Calculated results with some random noise added

Formula, System, Method, E_bind (> 0 is attractive) for Y_{Al}[0] + Va_{O}[-] -> (Y_{Al}–Va_{O})[-] [eV]
alpha-Al2O3, yttrium–vacancy defect pair (Y_{Al}–Va_{O}), approximate HSE06, 1.78